Estimates from a network trained on simulations for possibly hypothetical materials

| Crystal | Symmetry | System | Functional | Remark | Result |
|---|---|---|---|---|---|
| ordered BeGe0.5Si0.5P2 | #82 | - | ML-DFT-r2SCAN | - | hole mass 0.41 m_0 |
| GaN(11−20)–Mo(110) interface | - | - | ML-r2SCAN+rVV10 with HSE06 band edges | - | ΦBn 1.01 eV |
| KNi2B2O4(BO3) | Pmn21 | - | ML-DFT-r2SCAN | - | effective mass of electrons 17.1 m_0 |
| Si3O4N2H2 | #15 | (22-1) slab | ML-r2SCAN+rVV10 | - | surface energy σ 1.23 J/m2 |
| Cs7Zr7In7I45Br | #163 | - | ML-r2SCAN+rVV10 | - | enthalpy of formation -1.14 eV/atom |
| hexagonal PtSb(10-10)/orthorhombic Ag3PS4(110) interface | - | - | ML-r2SCAN+rVV10 with HSE06 band edges | this method failed a lab check | ΦBn 1.37 eV |
| Nb4Be5Sn3 | P2/m | - | ML-DFT-PBEsol | - | electron-phonon resistivity at 300 K 33.5 μΩ-cm |
| Gd2AlFeSe2O2 | #7 | - | ML-r2SCAN and HSE06 | - | electronic contribution to the dielectric constant 7.64 |
| AgGaSnSeS3 | #12 | - | ML-DFT-HSE06 | - | estimated band gap 1.30 eV |
| Pnma Co2Si(101) on P21/c NdS2(100) | - | - | ML-r2SCAN+rVV10 with HSE06 band edges | this method failed a lab check; 4f levels left out | ΦBn -0.30 eV |
| ordered PdIn0.75Ga0.25 | #123 | - | ML-DFT-r2SCAN | - | G 35.1 GPa |
| Mg2RhAu | #225 | - | ML-DFT-r2SCAN | - | enthalpy of formation -0.56 eV/atom |
| Mg3TeS2 | #9 | substitutional Ge on the S site, under the most favorable growth conditions for the defect | ML-r2SCAN+rVV10 with HSE06 band edges | further charges may be stable | formation energy for EF in the middle of the band gap 2.34 eV |
| Sr6Mg6SnH20 | #63 | - | ML-DFT-HSE06 | - | electronic contribution to the dielectric constant 4.73 |
| La2AsSb | P63/mmc | (10-10) surface | ML-RPBE | - | E_ads(C) from RPBE 3.62 eV |
| Yb2Zr5O13 | #146 | - | ML-DFT-r2SCAN | - | ion-clamped dielectric constant (r²SCAN) 4.73 |
| amorphous silicon boron oxynitride (Si0.89B0.11O0.797N0.766) | - | - | ML-r2SCAN+rVV10 | a learned potential made the glass | Young's modulus E 148 GPa |
| Hf2TiO6 | P21/c | (211) surface | ML-DFT-r2SCAN | - | ionization potential (IP) 7.03 eV |
| a-Al2O3/crystalline MoTiC2 interface, with 4.5 O/nm² at the interface | - | - | ML-DFT-r2SCAN | a learned potential made the glass | work per unit area to separate the interface without relaxation 2.30 J/m2 |
| orthorhombic LaGaO3(110)/cubic GaAs(111)B stack | - | - | ML-r2SCAN+rVV10 with HSE06 band edges | - | Ev(LaGaO3) - Ev(GaAs) -3.35 eV |
| In0.4375Al0.1875Ga0.375As0.5Sb0.5/InAlAs (50% In) heterojunction, strained to In0.375Al0.625As (001) | - | - | ML-HSE06 + SOC | this method failed a lab check | Ec(In0.5Al0.5As) - Ec(In0.4375Al0.1875Ga0.375As0.5Sb0.5) 0.00 eV |
| a-Ge0.7Hf0.3O1.71N0.19/4H-SiC | - | - | ML-r2SCAN with hybrid band edges | a learned potential made the glass; this method failed a lab check | electron injection barrier 0.22 eV |
| LaY(AsO4)2 | P-3m1 | - | ML-DFT-r2SCAN | - | enthalpy of formation -2.49 eV/atom |
| ordered Ti0.5Zr0.5S | #164 | (10-14) slab | ML-DFT-r2SCAN | - | OH adsorption energy (r2SCAN) -2.11 eV |
| a-Ge0.9Ta0.1O2.05/GaN | - | - | ML-r2SCAN with hybrid band edges | a learned potential made the glass; this method failed a lab check | electron injection barrier 1.10 eV |
| Li2Mg3Si2 | #160 | - | ML-r2SCANh | - | electronic contribution to the dielectric constant 12.5 |
| Tl(0001) on SrHfO3(001) (orthorhombic perovskite structure) | - | - | ML-r2SCAN+rVV10 | this method failed a lab check | ideal work of separation 0.60 J/m2 |
| a-Nb0.6Se0.22Ge0.18 | - | - | ML-r2SCAN with HSE06's shift | a learned potential made the glass; this method failed a lab check | estimated Tauc optical gap 2.60 eV |
| Fe3NiIr4O16 | #2 | - | ML-DFT-PBEsol | without LO-TO splitting | highest optical phonon frequency at Γ 710 cm⁻¹ |
| Ba2SbH | #129 | evaluated at temperature T = 300 K | ML-r2SCAN+rVV10 | - | κL (isotopically pure) 2.68 W m-1 K-1 |
| Li6TlGe8Br24 | #5 | (100) slab | ML-DFT-r2SCAN | - | ionization potential (IP) 6.22 eV |
| BiScO3/LaGa0.5In0.5O3 on SrSn0.5Ti0.5O3(001) | - | - | an ML model of a dielectric-dependent hybrid + SOC | this method failed a lab check | Ec(LaGa0.5In0.5O3) - Ec(BiScO3) 0.93 eV |